Surrogate-model predictions

Ni2Ge (100) (Pnma)/HfZrO4 (001) (P-1) [baddeleyite (001)] | estimated r2SCAN+rVV10 (remark: this method failed a lab check: work of separation) | work of separation 1.43 J/m2
Bi (01-12) (R-3m)/Ni2Si (100) (Pnma) | estimated r2SCAN+rVV10 | work of separation 2.02 J/m2
GaN (111)A (F-43m)/HfO2 (111) (Fm-3m) | estimated r2SCAN+rVV10 | work of separation 1.93 J/m2
LaGaO3 (100) (Pnma)/AlSb (110) (F-43m) | estimated r2SCAN+rVV10 | work of separation 1.18 J/m2
SmRh (110) (Pm-3m)/NbB (010) (Cmcm) | estimated r2SCAN+rVV10 | work of separation 3.57 J/m2
Pd3B (001) (Pnma)/Te (10-10) (P3121) | estimated r2SCAN+rVV10 (remark: this method failed a lab check: work of separation) | work of separation 1.44 J/m2
BaPd (010) (Cmcm)/LaCuOS (001) (P4/nmm) | estimated r2SCAN+rVV10 (remark: this method failed a lab check: work of separation) | work of separation 1.68 J/m2
film of Ag (001) on C (110) (diamond structure) | estimated r2SCAN+rVV10 (remark: this method failed its lab check) | work of separation 2.04 J/m2
TaN (11-20) (P-62m)/YSi2 (001) (I41/amd) | estimated r2SCAN+rVV10 | work of separation 1.77 J/m2
Fm-3m YH2(110) on I4/mmm TiGa3(001) | estimated r2SCAN+rVV10 | work of separation 1.71 J/m2
Mg(0001) on Ga2O3(0001) (corundum structure) | estimated r2SCAN+rVV10 (remark: this method failed a lab check: a work of adhesion's change between two substrates) | work of separation 1.86 J/m2
TiB (210) (Pnma)/RbCaF3 (100) (Pm-3m) | estimated r2SCAN+rVV10 (remark: this method failed a lab check: work of separation) | work of separation 1.29 J/m2
C2/m Hf2Te(001) on P-62m CaP(10-10) | estimated r2SCAN+rVV10 (remark: this method failed a lab check: work of separation) | work of separation 1.65 J/m2
Pm-3m YbIn(110) on I4/m Nb21S8(110) | estimated r2SCAN+rVV10 | work of separation 2.75 J/m2
Zr (10-11) (P63/mmc)/PtCoO2 (0001) (R-3m) | estimated r2SCAN+rVV10 | work of separation 6.91 J/m2
W (111) (Im-3m)/Co2FeAl (111) (Fm-3m) | estimated r2SCAN+rVV10 | work of separation 5.2 J/m2